Be3(PSe4)2 (C2/c) was studied in ML-r2SCAN meta-GGA, where its effective mass (holes) equals 1.10 m_0.

Within ML-r2SCAN meta-GGA, Ba6SnS8 (Fm-3m) is found to have an effective mass (holes) of 1.78 m_0.

Within ML-r2SCAN meta-GGA, SrSnMgS4 (P2_1/m) is found to have an effective mass (holes) of 1.04 m_0.

TiO(BrO3)2 (Cmc2_1) was studied in ML-r2SCAN+rVV10, where its effective mass (holes) equals 3.5 m_0.

sodium tetrachlorocobaltate (Na2CoCl4) (Pnma) was studied in ML-r2SCAN+U+rVV10, where its effective mass (holes) equals 10.7 m_0.

Within ML-r2SCAN+rVV10, TlInGeCl6 (P312) is found to have an effective mass (holes) of 2.70 m_0.

C14H13Cl2NO2S (P-1) was studied in ML-r2SCAN+rVV10, where its effective mass (holes) equals 11.1 m_0.

AgMgAlTe3 (Cm) was studied in ML-HSE06 with spin-orbit coupling where it matters, averaged at 300 K, over all directions, where its average hole effective mass (HSE06) equals 0.51 m_0.

Cs2RbNb3O12 (R-3m) was studied in ML-r2SCAN meta-GGA, where its effective mass (holes) equals 5.3 m_0.

Ca5Ni3Hg2O10 (Pnnm) was studied in ML-r2SCAN+U, where its effective mass (holes) equals 1.90 m_0.

Within ML-r2SCAN+U, Mg6RhO8 (Fm-3m) is found to have an effective mass (holes) of 3.9 m_0.

Within ML-r2SCAN meta-GGA, Pd2CdPoO6 (P2_1) is found to have an effective mass (holes) of 2.40 m_0.

Within ML-r2SCAN meta-GGA, lanthanum hydroxycarbonate (La(CO3)(OH)) (P2_12_12_1) is found to have an effective mass (holes) of 3.9 m_0.

sodium cuprate(III) (NaCuO2) (P2_1/c) was studied in ML-r2SCAN+U, where its effective mass (holes) equals 4.3 m_0.

EuBrCl (Pnma) was studied in ML-r2SCAN+rVV10, where its effective mass (holes) equals 47 m_0.

Within ML-r2SCAN meta-GGA, Li2CaGeSe4 (I-42m) is found to have an effective mass (holes) of 0.71 m_0.

La2Bi4O9 (P-3c1) was studied in ML-r2SCAN meta-GGA, where its effective mass (holes) equals 1.25 m_0.

Within ML-r2SCAN+rVV10, (NAg4)2PtCl6 (Pm) is found to have an effective mass (holes) of 1.34 m_0.

Li2MgGeSe4 (Pmn2_1) was studied in ML-r2SCAN meta-GGA, where its effective mass (holes) equals 1.29 m_0.

Within ML-r2SCAN, without spin-orbit coupling, averaged at 300 K, over all directions, Sb3P2NO15 (P212121) is found to have an average effective mass of holes of 14.3 m_0.

Within ML-r2SCAN+rVV10, Ba2ScO2SBr (P2_1/m) is found to have an effective mass (holes) of 1.66 m_0.

NaLiIn2GeSe6 (R-3c) was studied in ML-r2SCAN+rVV10, where its effective mass (holes) equals 1.07 m_0.

CsAgHgCl4 (P2_1/m) was studied in ML-r2SCAN+rVV10, where its effective mass (holes) equals 2.19 m_0.

Within ML-r2SCAN+rVV10, Cs6RbNaPb8 (Pa-3) is found to have an effective mass (holes) of 1.38 m_0.